Machine-learning estimates, not calculations

We ran ML-r2SCAN+rVV10 on the CoSn(20-21)/WC(11-20) interface and found that its work of separation is 3.4 J/m^2. When the CoPt(101)/InN(0001)A interface is calculated with ML-r2SCAN+rVV10 (remark: this method failed a lab check: work of separation), the work of separation is 2.7 J/m^2. We ran ML-r2SCAN+rVV10 on Fm-3m Co(100) on Pm-3m Ca3SnO(100) (remark: this method failed a lab check: work of separation) and found that its work of separation is 1 J/m^2. When the NdTe(100)/LuIr₂(110) interface is calculated with ML-r2SCAN+rVV10, the work of separation is 2.5 J/m^2. We ran ML-r2SCAN+rVV10 on K(110) in contact with MoO₂(100) (remark: this method has passed no lab check, and failed one on pairs that react) and found that its work of separation is 1 J/m^2. We ran ML-r2SCAN+rVV10 on F-43m GaSb(111)B on R-3 MgTiO3(0001) and found that its work of separation is 1 J/m^2. When the In(001)/V₆Si₅(010) interface is calculated with ML-r2SCAN+rVV10, the work of separation is 2.2 J/m^2. We ran ML-r2SCAN+rVV10 on the YB₄(100)/cubic CdS(111)A interface (remark: this method failed a lab check: work of separation) and found that its work of separation is 1.9 J/m^2. When the ZrSi₂(010)/Fe(110) interface is calculated with ML-r2SCAN+rVV10, the work of separation is 4.7 J/m^2. We ran ML-r2SCAN+rVV10 on the MoSi₂(110)/Ag(111) interface and found that its work of separation is 2.3 J/m^2. We ran ML-r2SCAN+rVV10 on the MgH₂(101)/Ge(111) interface and found that its work of separation is 1.1 J/m^2. When the PtSn₂(111)/SrMg₂Sb₂(0001) interface is calculated with ML-r2SCAN+rVV10 (remark: this method failed a lab check: work of separation), the work of separation is 1.3 J/m^2. When P4/mbm Nb3Si2(100) on P42/mnm CrO2(100) is calculated with ML-r2SCAN+rVV10, the work of separation is 3.3 J/m^2. We ran ML-r2SCAN+rVV10 on the HfS₃(001)/K₃OI(100) interface and found that its work of separation is 0.5 J/m^2. When Fm-3m Ir(100) on Im-3m Li(100) is calculated with ML-r2SCAN+rVV10, the work of separation is 3.9 J/m^2. We ran ML-r2SCAN+rVV10 on the Mo₂C(010)/Pd₃Te₂(010) interface and found that its work of separation is 3 J/m^2. When the TbHg(110)/InGaSb₂(100) [zincblende (110)] interface is calculated with ML-r2SCAN+rVV10 (remark: this method failed a lab check: work of separation), the work of separation is 1.6 J/m^2. We ran ML-r2SCAN+rVV10 on the YB₁₂(100)/SrO(100) interface (remark: this method failed a lab check: work of separation) and found that its work of separation is 1.7 J/m^2. When the Nb₆C₅(11-1)/CuMnAs(100) interface is calculated with ML-r2SCAN+rVV10, the work of separation is 2.8 J/m^2. When Pm-3m Ni3Si(100) on Fm-3m MgO(100) is calculated with ML-r2SCAN+rVV10 (remark: this method failed a lab check: work of separation), the work of separation is 1.1 J/m^2. We ran ML-r2SCAN+rVV10 on the VB(111)/YOF(0001) interface (remark: this method failed a lab check: work of separation) and found that its work of separation is 0.7 J/m^2. We ran ML-r2SCAN+rVV10 on the V₃Sn(110)/Ga(111) interface and found that its work of separation is 4.6 J/m^2. When Ni(111) in contact with TaB(111) is calculated with ML-r2SCAN+rVV10 (remark: this method has passed no lab check, and failed one on pairs that react), the work of separation is 4.7 J/m^2. When the YNi₂(100)/Hf(10-10) interface is calculated with ML-r2SCAN+rVV10, the work of separation is 3.6 J/m^2. When the CrO₂(110)/TiSi(001) interface is calculated with ML-r2SCAN+rVV10, the work of separation is 2.9 J/m^2. When Im-3m Na(100) on P42/mnm MnO2(100) is calculated with ML-r2SCAN+rVV10 (remark: this method failed a lab check: work of separation), the work of separation is 1.7 J/m^2. We ran ML-r2SCAN+rVV10 on C2/m NbTe2(10-1) on P3121 Te(10-10) (remark: this method failed a lab check: work of separation) and found that its work of separation is 0.2 J/m^2. When the Ti₂GaN(0001)/KLaO₂(10-14) interface is calculated with ML-r2SCAN+rVV10 (remark: this method failed a lab check: work of separation), the work of separation is 0.9 J/m^2. We ran ML-r2SCAN+rVV10 on the Mo(110)/Na₃P(10-10) interface (remark: this method failed a lab check: work of separation) and found that its work of separation is 1.6 J/m^2. When the ScB₂(11-20)/Pt₂Si(112) interface is calculated with ML-r2SCAN+rVV10, the work of separation is 3.8 J/m^2. When the Co₂AlSi₂(0001)/InGaZnO₄(11-20) interface is calculated with ML-r2SCAN+rVV10 (remark: this method failed a lab check: work of separation), the work of separation is 1.7 J/m^2. We ran ML-r2SCAN+rVV10 on the MgAu(100)/NdS(100) interface and found that its work of separation is 1.3 J/m^2.